Rough figures, taken from calculations and perturbed at random

formula, system, functional, remark, result
monoclinic HfO2, interstitial N beside a F atom occupying an O site, approximate HSE06, F_O–N_i can rearrange into a lower defect, thermodynamic +2/0 level above the valence band 2.39 eV
m-ZrO2, Cl on the O sublattice next to Ta substituting for Zr, approximate HSE06, -, ε(0/-2) above the valence band maximum 4.89 eV